The following values are all machine-learning estimates of the named functional's results, rather than calculations or measurements. Some random noise has been added.

In ML-estimated r2SCAN, the relaxed separation work associated with N-ended TaN(11-21) (ε-TaN structure) covered first with 0.25 ML of Ti and then with W(110) (remark: not checked against measurements) is 3.06 J/m2.
For the Os(0001)/ε-TaN-type TaN(10-11) interface with F at 7.2 atoms per nm² (remark: this method has passed no lab check, and failed one on pairs that react), ML-estimated r2SCAN+rVV10 gives the work of separation as 0.7 J/m².
We report the ML-estimated r2SCAN+rVV10 relaxed separation work (lower of the values for leaving the impurity on the film or on the substrate) for a film of RuAl(110) on rock salt-type VC(110) with F at an areal density of 8.3 nm^-2 at the interface (remark: this method has passed no lab check, and failed one on pairs that react) as 2.2 J/m².
For a layer of CuAu(101) on a substrate of rock salt-type LiF(001) with N at 11.4 atoms per nm² sandwiched between them (remark: this method failed a lab check: a work of adhesion's change between two substrates), we find the ML-estimated r2SCAN+rVV10 relaxed work of separation (impurity left on the energetically preferred surface) to be 0.3 J/m2.
Based on ML-estimated r2SCAN, the relaxed film-substrate work of separation for rock salt-type MgO(001) coated with Nb(110), with B at 0.56 monolayer coverage at the boundary (remark: not checked against measurements) is estimated at 0.6 J/m2.
